Estimated by a model fitted to DFT

| formula | system | method | migration barrier [eV] |
|---|---|---|---|
| wurtzite BeO | diffusion of interstitial platinum, q=+2 | estimated DFT-r2SCAN | 1.5 |
| rhombohedral YOF | diffusion of interstitial ruthenium, q=+3 | ML-predicted DFT-HSE06 | 2.27 |